- orthorhombic Al4SrBaO8 (space group Imm2, #44): ML-r2SCAN bulk modulus 95 GPa
- Cd2SeTe(001)–Sc3RuC4 interface: ML-r2SCAN with HSE06 band edges (remark: this method failed a lab check) n-type Schottky barrier -0.21 eV
- triclinic C18H18Br2Bi2O2 (space group P-1, #2): ML-r2SCAN+rVV10 effective hole mass 4.2 mₑ
- solid solution of tungsten in platinum at a temperature of 600 K: ML-r2SCAN grain-boundary segregation free energy ΔG_seg -0.03 eV